Surrogate-model predictions

Q: What does surrogate HSE06 give for the P_Hf-V_O pair in baddeleyite-type HfO2?
A: The binding energy with pair and constituents neutral is 1.64 eV.

Q: What does ML-predicted HSE06 give for the 1NN complex of C on the Si sublattice with O on the Si sublattice in silicon?
A: The charge-neutral pair binding energy is 1.15 eV.

Task: estimate the estimated HSE06 result for interstitial barium diffusion in Al2O3 (R-3c) (corundum, charge +2).
Answer: hopping barrier for long-range diffusion 3.3 eV

Task: estimate the ML-estimated HSE06 result for the nearest-neighbour pair of a single Li atom replacing Al and substitutional As on the Al site in wurtzite AlN (P63mc).
Answer: energy released by the reaction As_Al(+2) + Li_Al(-2) → As_Al–Li_Al(0) 2.36 eV

Task: estimate the estimated r2SCAN result for Cu interstitial, q = +2 in rock-salt MgO.
Answer: migration barrier 0.66 eV

Task: estimate the ML-predicted HSE06 result for a complex of scandium at an indium site and substitutional yttrium on the gallium sublattice in crystalline InGaZnO4, with Ga and Zn ordered in rows (remark: shallow levels aren't counted).
Answer: +1/0 charge-state transition energy above the VBM 0.15 eV

Task: estimate the ML-estimated r2SCAN result for diffusing Ga interstitials in the +1 charge state in zircon, ZrSiO4.
Answer: migration barrier 0.2 eV

Task: estimate the ML-estimated r2SCAN result for interstitial La atoms with charge +3 in CdTe (F-43m) (zinc-blende).
Answer: energy barrier for diffusion (excluding formation) 1.14 eV

Q: What does estimated HSE06 give for the nearest-neighbour pair of a single Sc atom replacing Ca and one Cd atom in place of a host Ca atom in CaF2 (Fm-3m)?
A: The association energy for Cd_Ca(-2) + Sc_Ca(0) → Cd_Ca–Sc_Ca(-2) is 0.45 eV.

Q: What does ML-HSE06 give for Br migration by the interstitial mechanism in YF3 (Pnma) (orthorhombic, charge +3)?
A: The activation energy for migration is 1.68 eV.

Q: What does ML-HSE06 give for Mg replacing a Zr atom next to a vacancy on the Zr site in monoclinic ZrO2 (remark: shallow levels aren't counted)?
A: The -2/-4 transition level relative to the CBM (downward) is 2.98 eV.

Task: estimate the surrogate HSE06 result for a defect pair of a vanadium interstitial defect and O incorporated on the As sublattice in zinc-blende AsGa (remark: shallow levels aren't counted).
Answer: (0/+) donor level above the valence band 0.64 eV

Task: estimate the ML-estimated HSE06 result for one Al atom in place of a host Zn atom as a nearest neighbour of Nb occupying one Zn site in wurtzite ZnO (remark: shallow levels aren't counted).
Answer: transition level above valence band (+4/+3) 1.16 eV

Q: What does ML-predicted HSE06 give for an I_N substitution next to Mn on the Ga site in hexagonal GaN (remark: shallow levels aren't counted)?
A: The transition level above valence band (+2/+1) is 0.87 eV.

Q: What does ML-estimated HSE06 give for Be on the B sublattice paired with interstitial F at nearest-neighbour distance in h-BN (P63/mmc)?
A: The binding energy of the complex formed via Be_B(-1) + F_i(+1) → Be_B–F_i(0) is 2.26 eV.

Q: What does ML-HSE06 give for an extra Cr atom between lattice sites next to the Mo-on-Ti substitution in anatase TiO2 (remark: shallow levels aren't counted)?
A: The thermodynamic +6/+5 level above the valence band is 1.35 eV.

Task: estimate the ML-HSE06 result for interstitial N beside Si substituting for Ge in SiGe, ordered as zinc blende (the real alloy is random).
Answer: binding energy (positive if they attract) (Si_Ge(0) + N_i(0) → Si_Ge–N_i(0)) 0.82 eV

Task: estimate the estimated HSE06 result for Br substituting for O paired with Zn at a Sc site in bixbyite Sc2O3 (remark: shallow levels aren't counted).
Answer: ε(+4/+2) referenced to the valence band edge 0.25 eV

Task: estimate the estimated HSE06 result for the In_Mo-Fe_i pair in bulk 2H-MoS2.
Answer: binding energy associated with In_Mo(-1) + Fe_i(+1) → In_Mo–Fe_i(0) 1.51 eV

Q: What does ML-estimated HSE06 give for the Pd_Si-Ti_C complex in zinc-blende SiC (remark: shallow levels aren't counted)?
A: The transition level above valence band (0/-1) is 1.56 eV.

Q: What does ML-predicted HSE06 give for interstitially diffusing Co, q = +2 in rutile GeO2?
A: The rate-limiting migration barrier is 0.5 eV.

Q: What does ML-HSE06 give for Ge on In's site next to Se on O's site in bixbyite In2O3 (Ia-3)?
A: The equilibrium binding energy at the conduction band's bottom is 0.41 eV.

Q: What does surrogate r2SCAN give for vacancy-assisted Ag on Si sites (with V_Si) in NiSi2 (fluorite-type)?
A: The hopping barrier for long-range diffusion is 1.82 eV.

Task: estimate the surrogate HSE06 result for I substituting N and migrating via a N vacancy [-1] in orthorhombic Si2N2O.
Answer: kinetic barrier to long-range diffusion 4.8 eV